Machine-learning estimates, not calculations

surrogate HSE06 gives the In_Hf-Ni_Hf pair in monoclinic HfO2 in P21/c (remark: shallow levels aren't counted) a +1/0 thermodynamic level (from VBM) of 0.57 eV.
surrogate HSE06 gives the 1NN complex of F substituting for Si with Ga at a site normally held by Si in 4H-SiC (remark: shallow levels aren't counted) a ε(0/-1) − E_V of 2.35 eV.
estimated HSE06 predicts that a vacancy of O next to interstitial Cu in rutile SnO2 in P42/mnm (remark: shallow levels aren't counted) has an energy of the +3/+1 transition above the valence band top of 1.76 eV.
ML-estimated HSE predicts that interstitial H next to interstitial vanadium (V, which isn't a vacancy) in α-quartz SiO2 in P3221 (remark: shallow levels aren't counted) has an E(+1/0) - E$_{VBM}$ of 4.87 eV.